Surrogate-model predictions

Q: What does estimated HSE06 give for Nb interstitial migration in BAs [#216] (zinc-blende, 1+ charge state)?
A: The migration barrier is 2.72 eV.

Q: What does ML-estimated HSE06 give for the F interstitial neighboring an Y-on-Al substitution in alpha-Al2O3?
A: The pair binding energy for (Y_{Al}-F_{i})^{0} from Y_{Al}^{0} + F_{i}^{0} (positive means attraction) is 0.72 eV.

Task: estimate the ML-predicted HSE06 result for a Zn-on-Ga substitution neighboring a Mo-on-Ga substitution in beta-Ga2O3.
Answer: pair binding energy for (Mo_{Ga}-Zn_{Ga})^{2+} from Mo_{Ga}^{3+} + Zn_{Ga}^{1-} (positive means attraction) 1.31 eV

Task: estimate the surrogate HSE06 result for an Y-on-La substitution neighboring a Ga-on-O substitution in A-type La2O3.
Answer: pair binding energy for n-type limit, E_F = E_c (positive means attraction) 0.35 eV

Task: estimate the ML-predicted HSE06 result for the N interstitial neighboring Y at a substitutional site in c-Si (remark: shallow levels aren't counted).
Answer: trap depth E_c − E_t (1+/0) 0.88 eV

Task: estimate the ML-HSE06 result for a S-on-O substitution neighboring a Ga-on-Zr substitution in monoclinic ZrO2 [#14] (remark: shallow levels aren't counted).
Answer: trap level E_t − E_v (3+/1+) 1.94 eV

Task: estimate the ML-HSE06 result for F on O's site next to interstitial Cu in monoclinic HfO2 [P21/c].
Answer: pair binding energy for neutral pair from neutral constituents (positive means attraction) 1.45 eV

Task: estimate the ML-predicted HSE06 result for C on Ga's site next to Hf on Ga's site in wurtzite GaN [P63mc].
Answer: pair binding energy for (C_{Ga}-Hf_{Ga})^{1+} from C_{Ga}^{1+} + Hf_{Ga}^{1+} + e⁻ (positive means attraction) 0.55 eV